According to ML-DFT-r2SCAN, Sc4CuAg in P4/mcc has a θD of 237 K. At the ML-r2SCAN+U level, NiCoMgF6 in P42nm shows a θD of 480 K. According to ML-r2SCAN+rVV10, SrYSeS in Pm has a θD of 334 K. At the ML-DFT-r2SCAN level, BiAuSTe in P4/nmm shows a θD of 166 K. According to ML-DFT-r2SCAN, YBi2O4Cl in P4/mmm has a θD of 305 K. At the ML-DFT-r2SCAN level, LaSePd5Si2 in P4/mmm shows a θD of 281 K. At the ML-DFT-r2SCAN level, Co3SeS2 in P-4n2 shows a θD of 304 K. At the ML-DFT-r2SCAN level, Mg2SbBO6 in Pnma shows a θD of 677 K.